Within ML-r²SCAN with HSE06 band edges, S on F's site in CaPtF6 in R-3 (remark: further charges may be stable) is found to have a transition level above valence band (+1/0) of 1.66 eV.
Mn2 Nb4 O18 Ti3 in P21/c was studied in ML-r²SCAN, where its mean electron mass equals 7.6 m_e.
Within an ML model of a dielectric-dependent hybrid with spin–orbit coupling, a La0.5Y0.5Al0.5Sc0.5O3/KTaO3 heterostructure, (001) orientation, at the in-plane lattice constant of La0.5Y0.5ScO3 (remark: this method failed a lab check) is found to have an electron barrier from the first layer into the second of -2.69 eV.
Within ML-r²SCAN, Cl1 Eu1 H1 O1 in P63mc is found to have a mean electron mass of 0.43 m_e.
Within ML-r²SCAN, BaSr3Mo2F16 in C2 is found to have a mean electron mass of 23.7 m_e.
Within ML-r²SCAN with HSE06 band edges, Co replacing Fe (Co_Fe) in Cd1 Fe1 N1 O1 in Pca21 (remark: further charges may be stable) is found to have a transition level above valence band (+1/0) of 1.12 eV.
Within ML-r²SCAN, Al2 Se3 Y5 in Amm2 is found to have a plasma energy in r2SCAN of 2.57 eV.
Within ML-r²SCAN+rVV10, Ba1 Ca4 Te5 in Pm (remark: without LO-TO splitting) is found to have a top optical phonon of 205 cm-1.
bilayer TaMn2Te2 was studied in ML-r²SCAN+rVV10 (remark: this method failed a lab check), where its work of separation equals 0.354 J/m².
Within ML-r²SCAN+rVV10 with HSE06 band edges, I4/mmm TiAl3(001) on P-4m2 AlInP2(001) [zincblende (100)], fit 2 (remark: this method failed a lab check) is found to have an electron barrier of 1.12 eV.
A H interstitial defect (H_i) in La1 O9 V3 in P21/m was studied in ML-r²SCAN with HSE06 band edges (remark: further charges may be stable), where its transition level above valence band (+1/0) equals 2.46 eV.
a film of RuB2 on InAlP2(001) was studied in ML-r²SCAN with HSE06 band edges (remark: this method failed a lab check), where its electron barrier equals 1.09 eV.
Within ML-r²SCAN with HSE06 band edges, Si replacing B (Si_B) in B1 Cs1 F4 in Pnma (remark: further charges may be stable) is found to have a transition level above valence band (+1/0) of 7.04 eV.
the (100) Be1 Ge1 N2 surface in Pna21 (from the bulk band edges) was studied in ML-HSE06, where its ionization energy equals 6.84 eV.
Al1 Br3 Cl2 S1 Se1 Y2 in Pcc2 was studied in ML-HSE06, where its estimated band gap equals 4.20 eV.
Dy2 S5 in Cmcm was studied in ML-r²SCAN+rVV10, where its plasma frequency equals 5.63 eV.
Within ML-r²SCAN+rVV10, Ca(001) bonded to Ta-ended Ta2N(0001) (ε-Fe2N type) (remark: this method failed a lab check) is found to have a work of separation of 2.21 J/m².
Within ML-r²SCAN+rVV10, a-B0.57Al0.26Zn0.17O1.415 (remark: a learned potential made the glass) is found to have a Young's modulus of 66 GPa.
Within ML-r²SCAN+rVV10 and HSE06, Si12H16CaN2O8 in Imm2 is found to have a static permittivity of 4.47.
a-Se0.9Sb0.1 was studied in an ML model of a learned potential, where its density equals 4.38 g/cm³.
the (20-21) Mg6 Y2 Zr1 surface in P6/mmm was studied in ML-r²SCAN, where its surface energy equals 1.01 J/m2.
Within ML-r²SCAN, In1 K1 S2 in P63/mmc is found to have an estimated band gap of 2.45 eV.
Within ML-r²SCAN, with HSE06's ε∞, Ba1 In1 Nb1 O5 in C2/c is found to have a static permittivity of 33.1.
Within ML-PBEsol, the (21-30) Mg2 Pt3 Sr1 surface in P6/mmm is found to have a surface energy of 1.32 J/m2.